Approximate values: calculated results with some random noise added.

The approximate r2SCAN value of the CBO (In0.5Al0.5As − In0.5Ga0.5As) for the In0.5Al0.5As/In0.5Ga0.5As(001) interface is about 0.6 eV.
Applied to cubic ScPt(110) on orthorhombic Mo2C(010), approximate r2SCAN+rVV10 gives the work of separation as about 3.17 J/m^2.
Applied to diffusion of interstitial Al in ordered crystalline indium gallium zinc oxide (3+ charge state) (remark: r2SCAN's barrier changed by +0.46 eV from the smaller supercell to the larger, so it may not be converged in the cell's size; In r2SCAN a form with the displaced host atom further from the guest, or the host further rearranged, lies up to 0.2 eV below the lowest compact form), approximate r2SCAN gives the upper limit on E_mig for 3D diffusion as about 2.53 eV.
We consider a N_O-Cu_i pair in monoclinic hafnium dioxide (remark: N_O–Cu_i(+5) may not be converged), for which the approximate HSE06 E(4+/5+) - E_VBM is about 1.0 eV.
For a system consisting of diffusion of interstitial Ru in zinc-blende indium(III) phosphide (1+ charge state, unpaired electrons: 3) (remark: The search reached its limit of time before it had tried every likely hop, so a lower path is likelier than usual), the approximate HSE06 3D migration energy barrier E_m is about 0.47 eV.
Within approximate r2SCAN+rVV10, the work of separation for FeB-type ZrGe(001) on hexagonal BeO(10-10) (remark: this method failed a lab check: work of separation) comes to about 0.45 J/m^2.
In this work, the E(impurity at interface) − E(impurity in bulk Ge) for S_Ge or S_Si at the Ge/Si(110) interface (1.59×10¹⁴ per cm²) at the approximate r2SCAN level is 0.05 eV.
The table lists the approximate r2SCAN E(impurity at interface) − E(impurity in bulk Ge) for the Ge/Si(001) heterojunction with F incorporated interstitially at the interface (0.84×10¹⁴ per cm²) as 0.05 eV.
With approximate r2SCAN, the 3D migration energy barrier E_m for Au migration by the vacancy mechanism in W (Im-3m, bcc, on W's site, paired with a vacancy of W) is about 2.01 eV.
Approximate r2SCAN puts the impurity transfer energy from bulk GaAs to bulk In0.5Ga0.5P for the Sc-for-Ga or Sc-for-In substitution at the heterointerface of In0.5Ga0.5P on (001)-oriented GaAs (1.56×10¹⁴ per cm²) at about -0.4 eV.
For Ga for Si in plane 1 (site 3, with 2 Ti and 4 Si as neighbours) at a contact of amorphous Ti0.33Si0.67 on Si, sample 2, we find the approximate r2SCAN (VASP, relaxed, force limit: 0.01) change in electron barrier height (ΔΦ_B,n) to be about 0.1 eV.
